Machine-learning estimates for materials that may not exist.

Sr2Ag2NiO2Se2 (I4/mmm), Ag migration by the interstitial mechanism, charge: 1, path: the easiest by ML-r2SCAN on a learned potential's paths → activation energy for migration 0.0 eV
La2Ga2Ir (Fdd2, no. 43), migration of the La vacancy, path: the easiest by ML-r2SCAN on a learned potential's paths → activation energy for migration 1.0 eV
MgZn2O3 (Cc), O migration by the vacancy mechanism, charge: -2, path: the easiest by ML-r2SCAN on a learned potential's paths → activation energy for migration 1.4 eV
PbTa7O19 (P2), Pb migration by the vacancy mechanism, charge: 2, path: the easiest by ML-r2SCAN on a learned potential's paths → activation energy for migration 2.5 eV
lead metaniobate (PbNb2O6) (C2/c, no. 15), migration of the O vacancy, ion charge: -2, path: the easiest by ML-r2SCAN on a learned potential's paths → activation energy for migration 0.8 eV
tetragonal dichromium boride, migration of the Cr vacancy, path: the easiest by ML-r2SCAN on a learned potential's paths → activation energy for migration 2.1 eV
S5Al3 (I4/mcm, no. 140), migration of the S vacancy, path: the easiest by ML-r2SCAN on a learned potential's paths → activation energy for migration 0.9 eV
Sc2O2S (R-3m), S migration by the vacancy mechanism, charge: -2, path: the easiest by ML-r2SCAN+rVV10 on a learned potential's paths → activation energy for migration 1.8 eV